## cubic Pr$_2$O$_3$(110)/orthorhombic Na$_2$PtO$_2$(001)
ML-r2SCAN+rVV10 with HSE06 band edges results
remark: 4f levels left out
barrier height for holes going from Pr$_2$O$_3$ to Na$_2$PtO$_2$: -1.55 eV

## rhombohedral KYS$_2$(10$\bar{1}$4)/cubic ZnTe(100), coincidence cell 2
ML-r2SCAN+rVV10 with HSE06 band edges results
barrier height for holes going from KYS$_2$ to ZnTe: -1.73 eV

## film of I4̄2m Cu₂ZnGeS₄(001) on I4̄2d CuInSe₂(101)
ML-r2SCAN+rVV10 with HSE06 band edges results
barrier height for holes going from Cu$_2$ZnGeS$_4$ to CuInSe$_2$: 0.19 eV

## orthorhombic InGaN$_2$(100) [wurtzite (11-20)]/tetragonal Ba$_2$OTe(001)
ML-r2SCAN+rVV10 with HSE06 band edges results
barrier height for holes going from InGaN$_2$ to Ba$_2$OTe: 0.03 eV

## P-43m Cu3TaSe4(110) on Fm-3m KBr(110)
ML-r2SCAN+rVV10 with HSE06 band edges results
barrier height for holes going from Cu$_3$TaSe$_4$ to KBr: 2.14 eV

## cubic CaSe(100)/orthorhombic ScAlN$_2$(110) [wurtzite (10-10)], coincidence cell 3
ML-r2SCAN+rVV10 with HSE06 band edges results
barrier height for holes going from CaSe to ScAlN$_2$: 0.60 eV

## P63/mmc InGaO3(10-12) on F-43m AlP(110)
ML-r2SCAN+rVV10 with HSE06 band edges results
barrier height for holes going from InGaO$_3$ to AlP: -2.46 eV

## sulvanite-type Cu$_3$VSe$_4$(110)/hexagonal MoTe$_2$(0001)
ML-r2SCAN+rVV10 with HSE06 band edges results
barrier height for holes going from Cu$_3$VSe$_4$ to MoTe$_2$: 0.46 eV

## orthorhombic Ba$_2$PdF$_6$(100)/cubic GaP(100)
ML-r2SCAN+rVV10 with HSE06 band edges results
barrier height for holes going from Ba$_2$PdF$_6$ to GaP: -2.82 eV

## Pnma MgB4(100) on R-3c Al2O3(0001)
ML-r2SCAN+rVV10 with HSE06 band edges results
barrier height for holes going from MgB$_4$ to Al$_2$O$_3$: 5.04 eV

## SnSe(010) (Cmcm)/orthorhombic SrSi$_6$N$_8$(110)
ML-r2SCAN+rVV10 with HSE06 band edges results
barrier height for holes going from SnSe to SrSi$_6$N$_8$: 1.94 eV

## Ia-3 Ho2O3(100) on P4/mmm K2PdCl4(111)
ML-r2SCAN+rVV10 with HSE06 band edges results
remark: 4f levels left out
barrier height for holes going from Ho$_2$O$_3$ to K$_2$PdCl$_4$: 0.55 eV

## P-3m1 CaMg2As2(0001) on P63/mmc MoSe2(0001)
ML-r2SCAN+rVV10 with HSE06 band edges results
barrier height for holes going from CaMg$_2$As$_2$ to MoSe$_2$: 1.05 eV

## trigonal HfS$_2$(0001)/orthorhombic Ca$_2$Ge(100)
ML-r2SCAN+rVV10 with HSE06 band edges results
barrier height for holes going from HfS$_2$ to Ca$_2$Ge: -1.52 eV

## P-43m Cu3NbS4(110) on F-43m GaSb(110)
ML-r2SCAN+rVV10 with HSE06 band edges results
barrier height for holes going from Cu$_3$NbS$_4$ to GaSb: -1.31 eV

## P-3m1 MgBr2(0001) on F-43m GaSb(111)B, fit 2
ML-r2SCAN+rVV10 with HSE06 band edges results
barrier height for holes going from MgBr$_2$ to GaSb: -3.86 eV

## hexagonal AcBr$_3$(10$\bar{1}$0)/tetragonal BaTiO$_3$(100)
ML-r2SCAN+rVV10 with HSE06 band edges results
barrier height for holes going from AcBr$_3$ to BaTiO$_3$: 0.50 eV

## cubic MgS(100)/TiO$_2$(101) (I4$_1$/amd), coincidence cell 2
ML-r2SCAN+rVV10 with HSE06 band edges results
barrier height for holes going from MgS to TiO$_2$: 2.33 eV

## t-ZrO$_2$(001)/rhombohedral perovskite CsGeI$_3$(11$\bar{2}$0)
ML-r2SCAN+rVV10 with HSE06 band edges results
barrier height for holes going from ZrO$_2$ to CsGeI$_3$: -3.21 eV

## P-3m1 Ge2As2Te5(0001) on Fm-3m CdF2(111)
ML-r2SCAN+rVV10 with HSE06 band edges results
barrier height for holes going from Ge$_2$As$_2$Te$_5$ to CdF$_2$: 4.36 eV

## cubic BaZrO$_3$(110)/tetragonal HgCdTe$_2$(100) [zincblende (110)]
ML-r2SCAN+rVV10 with HSE06 band edges results
barrier height for holes going from BaZrO$_3$ to HgCdTe$_2$: -2.48 eV

## R-3c Ga2O3(01-12) on P-6m2 GaSe(0001)
ML-r2SCAN+rVV10 with HSE06 band edges results
barrier height for holes going from Ga$_2$O$_3$ to GaSe: -2.24 eV

## P63mc ZnO(11-20) on I4/mmm Ba2ZnN2(001)
ML-r2SCAN+rVV10 with HSE06 band edges results
barrier height for holes going from ZnO to Ba$_2$ZnN$_2$: -1.64 eV

## β-BeO$_2$H$_2$(001)/tetragonal K$_2$UO$_4$(001)
ML-r2SCAN+rVV10 with HSE06 band edges results
barrier height for holes going from BeO$_2$H$_2$ to K$_2$UO$_4$: -2.13 eV